# Output of a DFT surrogate for real and hypothetical materials

Calculations on ordered Zn0.5Cd0.5Se [I-42d] with ML-r2SCAN yield an in-plane (ab) electron effective mass of 0.11 m_0.